Estimates from a network trained on simulations for known or invented materials (not calculations):

When amorphous Si61Zr22Al17 oxide is calculated with ML-r²SCAN+rVV10 (remark: a learned potential made the glass), the elastic modulus is 77 GPa.

When Ag5SbTe4 (10-1) in C2/m is calculated with ML-r²SCAN+rVV10, the γ_surf is 0.34 J m-2.

When Cu3Au(111) on BaO-ended cubic perovskite-type BaZrO3(001) is calculated with ML-r²SCAN+rVV10 (remark: this method failed a lab check), the W_sep is 0.81 J m-2.

We ran ML-r²SCAN on Na2Mg3Si3O10 in C2/c and found that its ε_inf is 2.62.